Estimates from a network trained on simulations for possibly hypothetical materials.

formula & space group & case & method & remark & result \\
\hline
NH4CoTaO4·H2O & Pmn21 & - & ML-r²SCAN+U+rVV10 & - & effective mass of holes 7.0 m_e \\
NaCo2(TeO4)2(OH)·H2O & Cm & - & ML-r²SCAN+U & - & effective mass of holes 6.1 m_e \\
Cu$_3$P & #62 & neutral Cu vacancy (V$_{\mathrm{Cu}}$), Cu-rich & ML-r²SCAN & - & ΔE$_f$ 0.03 eV \\
Rh$_2$P(100) on top of Cu$_3$Al(001), fit 4 & - & - & ML-r²SCAN+rVV10 & this method failed a lab check & W$_{sep}$ 4.25 J m-2 \\